Task: estimate the ML-r2SCAN result for Hf3TlFeB7 in P-6m2.
Answer: transverse contraction ratio 0.207

Q: What does ML-r2SCAN+rVV10 give for HfP2Se7 in I4/m?
A: The transverse contraction ratio is 0.286.

Task: estimate the ML-r2SCAN result for Mg2InO3 in Immm.
Answer: transverse contraction ratio 0.255

Task: estimate the ML-r2SCAN result for YAuGe3 in I4mm.
Answer: transverse contraction ratio 0.418

Q: What does ML-r2SCAN give for La3RhGa in C2/m?
A: The transverse contraction ratio is 0.353.

Task: estimate the ML-r2SCAN+U+rVV10 result for K3Rh2Cl9 in P63/mmc.
Answer: transverse contraction ratio 0.313

Q: What does ML-r2SCAN give for Sr16GaNi12Pt3 in I-43m?
A: The transverse contraction ratio is 0.290.

Task: estimate the ML-r2SCAN+rVV10 result for Ag(NH3)I in P2_1/m.
Answer: transverse contraction ratio 0.337

Q: What does ML-r2SCAN+rVV10 give for KPu2In3Cl10 in Pnma?
A: The transverse contraction ratio is 0.319.

Q: What does ML-r2SCAN give for Sc3Si2 in P4/mbm?
A: The transverse contraction ratio is 0.211.

Task: estimate the ML-r2SCAN result for Li2Mg2SnSeS4 in P1.
Answer: transverse contraction ratio 0.302

Task: estimate the ML-r2SCAN+U result for ZnV2Te2O10 in P-1.
Answer: transverse contraction ratio 0.224

Q: What does ML-r2SCAN give for ScTiTe2 in Pm-3m?
A: The transverse contraction ratio is 0.250.

Task: estimate the ML-r2SCAN result for ScRu3 in P-6m2.
Answer: transverse contraction ratio 0.364

Q: What does ML-r2SCAN give for Sc2Os4GeSi3 in P4322?
A: The transverse contraction ratio is 0.334.

Task: estimate the ML-r2SCAN result for Y6MnCa in P4/mmm.
Answer: transverse contraction ratio 0.250

Q: What does ML-r2SCAN give for BaZr4(AsO4)6 in R-3?
A: The transverse contraction ratio is 0.185.

Task: estimate the ML-r2SCAN result for CaIr2Ga2 in P-42_1m.
Answer: transverse contraction ratio 0.369

Task: estimate the ML-r2SCAN+rVV10 result for MnZrAs4 in Pmn2_1.
Answer: transverse contraction ratio 0.236

Q: What does ML-r2SCAN+U give for Sr3O4F2 in Pmn2_1?
A: The transverse contraction ratio is 0.300.

Q: What does ML-r2SCAN give for LaRhPdP2 in P4/nmm?
A: The transverse contraction ratio is 0.307.

Q: What does ML-r2SCAN give for TlAg5TeAs2O7 in P-1?
A: The transverse contraction ratio is 0.364.

Task: estimate the ML-r2SCAN+rVV10 result for Cd3Bi2Te2S4 in R-3m.
Answer: transverse contraction ratio 0.287

Task: estimate the ML-r2SCAN result for Co7Ni3 in C2/m.
Answer: transverse contraction ratio 0.300